Task: estimate the ML-DFT (r2SCAN) result for Ba3O8Ta2(11-1) [C2/c].
Answer: tensile surface stress averaged over directions 0.50 N/m

Task: estimate the ML-DFT (r2SCAN) result for Bi6Cs18Rh3Ru [P1].
Answer: log moment slope with log volume 0.70